Estimates, from a fitted model

Columns: ML-estimated band-gap energy [eV]; ML-estimated coefficient of thermal expansion [ppm/°C]; ML-estimated static dielectric constant; ML-estimated volume per atom [Å³ per atom]; ML-estimated melting temperature [kelvins]
lanthanum titanium sulfide (La2Ti2S7): 0.73 16.5 35.4 21 1525
B2SeI2O11: 4.2 24.0 7.9 13.3 682
ScLiSSe: 2.5 16.0 16.7 20 1585
SrZrP2O8: 5.7 7.9 9.9 13.4 1727
Sb0.84Bi0.16SI: 1.7 23.6 53 30 707
cadmium copper sulfide (CdCuS2): 1.3 7.8 11.3 21 1170
cesium cerium telluride (CsCeTe4): 1.0 22.7 12.2 39 1251
EuLuCuS3: 2.0 11.6 14.0 21 1542
silver gallium indium telluride (AgGa0.23In0.77Te2): 1.1 7.6 11.1 32 1005
cesium thallium chromium selenide (CsTl3Cr10Se18): 0.68 12.8 16.2 22 1356
Ta3.88AlV0.12S8: 0.25 9.4 14.1 18.5 1789
gallium indium nitride (Ga0.77In0.23N): 2.5 4.4 10.5 12.3 1990
GeS1.38Se0.62: 2.7 11.6 7.4 26 877
barium strontium silicide (Ba0.72Sr0.28Si2): 1.2 12.5 17.8 26 1500
FeBi0.6Sb1.4Te: 0.17 14.2 33.0 25 982
lithium tin tungsten oxide (Li2SnWO6): 3.8 13.4 23.2 10.6 1510
sodium gallium sulfide (NaGaS2): 3.6 16.4 9.0 22 1167
I-4m2 K0.02Rb0.98NiO: 1.2 24.0 8.4 21 1165
ScSnB2S6: 2.0 11.2 14.1 19.6 1167
Bi0.3Sb1.7Te4Pb: 0.22 17.9 236 32 845
PdGeSe3: 1.6 11.3 10.9 24 970
Cs2TeBr4I1.8F0.2: 1.8 40.8 9.1 39 830
BaSiSb2: 0.79 12.5 17.2 33 1190
InCdSe2I: 2.1 14.6 12.2 30 1005